orthorhombic Al5SrPd6 (space group Cmmm)
functional: ML-DFT-r2SCAN
stiffness coefficient c33: 154 GPa